Surrogate-model predictions

## α-Al2O3 (space group R-3c), Fe_{Al}–Li_{Al} complex
ML-predicted hybrid DFT (HSE06) results
binding energy (positive if they attract) (Fe_Al(+1) + Li_Al(0) → Fe_Al–Li_Al(+1)): 0.81 eV